Estimates, from a fitted model

Columns: ML-estimated average atomic volume [Å³ per atom]; ML-estimated modulus of compression [GPa]; ML-estimated energy of formation [eV atom⁻¹]
NiH8S2N6O2 = 10.16, 18.5, -0.17
Cu2Ca2GeSe6 = 23.3, 44.5, -0.97
ZnCdGe2As3.84P0.16 = 23.6, 69, -0.17
ZrPdMg (#62) = 19.14, 99, -0.58
Tb3Pt4O4 = 14.97, 186, -2.30
Cs6SiOs3Br22 = 34.4, 10.8, -1.11
YbInPd2 = 18.57, 108, -0.80
TiScC2 = 11.32, 195, -0.80
InTeBrO3 = 18.27, 31.3, -1.37
Sr3YbMn2O9 = 12.43, 135, -2.84
PdS16I4 = 28.8, 10.7, -0.03
CeS2O8 = 13.65, 36.0, -2.11
Cs2Co(H2P2O7)2·2H2O = 12.86, 26.3, -1.89
Sm2B5F21 = 13.09, 31.3, -3.49
Na2GaCoF7 = 12.47, 61, -2.79
K10Hg3Cl16 = 29.2, 16.1, -1.80